Surrogate-model predictions

wurtzite AlN [P63mc], Be_i defect with the Ca-on-Al substitution as its nearest neighbour by estimated HSE06 => binding energy (positive if they attract) (Ca_Al(-1) + Be_i(0) → Ca_Al–Be_i(-1)) 0.4 eV
m-ZrO2, nearest-neighbour configuration of a single In atom replacing Zr and Si occupying one O site by ML-HSE06 => binding energy (positive if they attract) (In_Zr(-1) + Si_O(-1) → In_Zr–Si_O(-2)) 0.42 eV
β-Ga2O3 [C2/m], fluorine at an oxygen site next to a nitrogen interstitial by ML-estimated HSE06 => binding energy of the +1 complex 0.13 eV
rutile SnO2 [P42/mnm], Hf on Sn's site next to Re on Sn's site by ML-HSE06 => binding energy (attraction positive) for Hf_Sn(0) + Re_Sn(+2) → Hf_Sn–Re_Sn(+2) 0.22 eV